Crystal & Theory & Remark & Density [g/cm^3] \\
\hline
amorphous germanium boron aluminum oxide (B/(Ge+B+Al) = 0.39, Al/(Ge+B+Al) = 0.04) & ML-r2SCAN+rVV10 & a learned potential made the glass & 3.04 \\
a-S-Te-Ge-Sb (34 at.% Te, 17 at.% Ge and 6 at.% Sb, balance S) & ML-r2SCAN+rVV10 & a learned potential made the glass & 4.13 \\
amorphous Ba-Al-P-Si alloy (13 at.% Al, 7 at.% P and 3 at.% Si, balance Ba) & ML-r2SCAN & a learned potential made the glass & 4.37 \\
amorphous Bi-Ga-Ta alloy (16 at.% Ga and 10 at.% Ta, balance Bi) & ML-r2SCAN+rVV10 & a learned potential made the glass & 8.22 \\
amorphous La60Cu40 oxide & ML-r2SCAN+rVV10 & a learned potential made the glass & 6.14 \\
a-Al-Y-O (cation ratio Al:Y = 89:11) & ML-r2SCAN+rVV10 & a learned potential made the glass & 3.43 \\
amorphous Ni67Si21Y12 & ML-r2SCAN & a learned potential made the glass & 7.23 \\
amorphous Si71Y29 oxynitride with 52% N & ML-r2SCAN+rVV10 & a learned potential made the glass & 3.63 \\
a-Ge-Se-As (44 at.% Se and 10 at.% As, balance Ge) & ML-r2SCAN+rVV10 & a learned potential made the glass & 4.76 \\
amorphous Ni-Au-P alloy (31 at.% Au and 17 at.% P, balance Ni) & ML-r2SCAN & a learned potential made the glass & 12.15 \\
a-Sb-Se-S (40 at.% Se and 11 at.% S, balance Sb) & ML-r2SCAN+rVV10 & a learned potential made the glass & 5.20 \\
a-Ti-Te-O (cation ratio Ti:Te = 88:12) & ML-r2SCAN+rVV10 & a learned potential made the glass & 4.16 \\
amorphous gallium lanthanum niobium oxide (La/(Ga+La+Nb) = 0.37, Nb/(Ga+La+Nb) = 0.15) & ML-r2SCAN+rVV10 & a learned potential made the glass & 5.55 \\
amorphous yttrium silicon gallium oxide (Si/(Y+Si+Ga) = 0.14, Ga/(Y+Si+Ga) = 0.14) & ML-r2SCAN+rVV10 & a learned potential made the glass & 4.85 \\
a-S-As-Ge-Si (12 at.% As, 11 at.% Ge and 10 at.% Si, balance S) & ML-r2SCAN+rVV10 & a learned potential made the glass & 2.46 \\
amorphous Sr-B-Zr-Ti alloy (23 at.% B, 20 at.% Zr and 15 at.% Ti, balance Sr) & ML-r2SCAN & a learned potential made the glass & 3.56 \\